junction between GaAs and GaAsP (P content 6.25%), pseudomorphic on GaAs₀.₆₂₅P₀.₃₇₅(001) by ML-HSE06 + spin-orbit coupling (remark: this method failed a lab check) => conduction band offset (GaAs₀.₉₃₇₅P₀.₀₆₂₅ relative to GaAs) 0.03 eV
junction between InP and HgZnSe (Hg content 6.25%), pseudomorphic on GaAs(001) by ML-HSE06 + spin-orbit coupling (remark: this method failed a lab check) => conduction band offset (Hg₀.₀₆₂₅Zn₀.₉₃₇₅Se relative to InP) 0.19 eV
junction between In₀.₅Ga₀.₅As₀.₁₂₅P₀.₈₇₅ and GaAs, pseudomorphic on GaAs(001) by ML-HSE06 + spin-orbit coupling (remark: this method failed a lab check) => conduction band offset (GaAs relative to In₀.₅Ga₀.₅As₀.₁₂₅P₀.₈₇₅) -0.10 eV
junction between AlAsSb (Sb content 37.5%) and InGaAs (In content 62.5%), pseudomorphic on In₀.₆₂₅Al₀.₃₇₅As(001) by ML-HSE06 + spin-orbit coupling (remark: this method failed a lab check) => conduction band offset (In₀.₆₂₅Ga₀.₃₇₅As relative to AlAs₀.₆₂₅Sb₀.₃₇₅) -0.89 eV